Surrogate-model predictions

Mg on Hf's site next to W on Hf's site in HfO2 (Pca21) was studied in ML-predicted HSE (remark: shallow levels aren't counted), where its (0/-1) thermodynamic transition level above the valence band edge equals 3.42 eV.
The F_C–Sc_C complex in 4H-SiC was studied in ML-HSE, where its association energy for F_C⁺¹ + Sc_C⁰ ⇌ (F_C-Sc_C)⁺¹ (positive if bound) equals 2.02 eV.
Within surrogate HSE, B on Al's site next to interstitial H in α-Al2O3 (R-3c) (remark: shallow levels aren't counted) is found to have a (+2/+1) thermodynamic transition level above the valence band edge of 0.19 eV.